formula  symmetry  case  functional  remark  formation energy with Fermi level in mid gap [eV]
orthorhombic NiHfS3  No. 62  H_{i}, growth conditions giving the lowest defect formation energy  ML-r2SCAN with HSE06 band edges  further charges may be stable  0.9